Estimated by a model fitted to DFT

crystal  theory  remark  work of separation [J/m²]
Pm-3m ScAl3(111) on P-3m1 Ag2F(10-10)  ML-predicted r2SCAN+rVV10  -  2.73
P63/mmc Ta2GaC(0001) on P4/nmm SmSF(001)  ML-predicted r2SCAN+rVV10  this method failed a lab check: work of separation  2.59
P-3m1 ZrTe2(0001) on Pbcn W2C(101)  ML-predicted r2SCAN+rVV10  -  1.78
InSe(0001) (P6_3/mmc) on a trigonal CdAs2O6(10-10) substrate  ML-predicted r2SCAN+rVV10  -  0.32
Cmcm YSi(111) on Pm-3m NiAl(110)  ML-predicted r2SCAN+rVV10  -  2.3
rhombohedral CuGaO2(01-12) on a cubic CrN(100) substrate  ML-predicted r2SCAN+rVV10  -  2.35
FeSi-type CoSi(001) covered by Cu(001)  ML-predicted r2SCAN+rVV10  this method has passed no lab check, and failed one on pairs that react  3.18
fluorite-type NiSi2(110) on a tetragonal CoPt(001) substrate  ML-predicted r2SCAN+rVV10  -  4.14
Fm-3m YH2(110) on Cc Cu2GeS3(010)  ML-predicted r2SCAN+rVV10  this method failed a lab check: work of separation  2.02
pyrochlore Ca2Ta2O7(100) on a cubic NaF(100) substrate  ML-predicted r2SCAN+rVV10  -  0.35
Fm-3m ScS(100) on Pnma GeS(001)  ML-predicted r2SCAN+rVV10  this method failed a lab check: work of separation  0.7
tetragonal TiAl(101) on a cubic TaIr3(110) substrate  ML-predicted r2SCAN+rVV10  -  5.26